Estimates, from a fitted model

Each compound, then its ML-estimated zero-frequency dielectric constant
Se3N2O14 6.8
BiNbCu0.007V0.0048P0.0012O4.022 51
NbTiNdO6 (Pnma) 39
Al3PrSr4O10 13
PbZr0.05Ti0.95O3 (P4mm) 140
NiCuO2 11
BaTa2Y2O9 30
Ge0.8915Ti0.0775Ga0.026Mo0.005O2 11
AgHBr2 7.4
Ge0.97Si0.03O2 (P3121) 6.2
V2Cu3S8 9
P2CO3 4.3
Zn1.3Sn0.7N2 12
KB2.85P0.15 9
Ag8P2W2S4O11 11
Sr5Ta2.95Nb1.05O15 34